# Predictions of a model fitted to DFT for materials that may not exist

ML-HSEsol gives Tl4Si5O12 (space group C2/m) (remark: without LO-TO splitting) a highest phonon wavenumber at q = 0 (without LO–TO splitting) of 1193 cm-1.
ML-r2SCAN gives U2N (space group P-31m) (remark: without LO-TO splitting) a highest phonon wavenumber at q = 0 (without LO–TO splitting) of 464 cm-1.
ML-r2SCAN gives Ba4Sr2Si2GeO12 (space group P-1) (remark: without LO-TO splitting) a highest phonon wavenumber at q = 0 (without LO–TO splitting) of 951 cm-1.
ML-r2SCAN predicts that Cd2OTe (space group Pnma) (remark: without LO-TO splitting) has a highest phonon wavenumber at q = 0 (without LO–TO splitting) of 459 cm-1.
ML-r2SCAN+rVV10 gives Sr6N2Se3 (space group R-3) (remark: without LO-TO splitting) a highest phonon wavenumber at q = 0 (without LO–TO splitting) of 430 cm-1.
ML-PBEsol+U gives Rb2Rh7O18 (space group P-1) (remark: without LO-TO splitting) a highest phonon wavenumber at q = 0 (without LO–TO splitting) of 725 cm-1.
ML-r2SCAN gives Y7Ni3 (space group P-1) (remark: without LO-TO splitting) a highest phonon wavenumber at q = 0 (without LO–TO splitting) of 181 cm-1.
ML-r2SCAN predicts that AuSn3P (space group P21/m) (remark: without LO-TO splitting) has a highest phonon wavenumber at q = 0 (without LO–TO splitting) of 269 cm-1.
ML-r2SCAN predicts that Li2AgF4 (space group Cmce) (remark: without LO-TO splitting) has a highest phonon wavenumber at q = 0 (without LO–TO splitting) of 510 cm-1.
ML-r2SCAN predicts that TiTa3Cr8 (space group R3m) (remark: without LO-TO splitting) has a highest phonon wavenumber at q = 0 (without LO–TO splitting) of 423 cm-1.
ML-r2SCAN predicts that BaTaF7 (space group Pa-3) (remark: without LO-TO splitting) has a highest phonon wavenumber at q = 0 (without LO–TO splitting) of 640 cm-1.
ML-r2SCAN gives cubic double perovskite Sr2AlSbO6 (remark: without LO-TO splitting) a highest phonon wavenumber at q = 0 (without LO–TO splitting) of 813 cm-1.
ML-r2SCAN+U predicts that Sr2Co(SeO3)3 (space group P-1) (remark: without LO-TO splitting) has a highest phonon wavenumber at q = 0 (without LO–TO splitting) of 848 cm-1.
ML-r2SCAN predicts that kesterite Ag2ZnSiSe4 (remark: without LO-TO splitting) has a highest phonon wavenumber at q = 0 (without LO–TO splitting) of 395 cm-1.
ML-r2SCAN+rVV10 gives Sb2S3 (space group I4mm) (remark: without LO-TO splitting) a highest phonon wavenumber at q = 0 (without LO–TO splitting) of 326 cm-1.
ML-r2SCAN+U gives BaCaMnVF9 (space group P2_1/c) (remark: without LO-TO splitting) a highest phonon wavenumber at q = 0 (without LO–TO splitting) of 556 cm-1.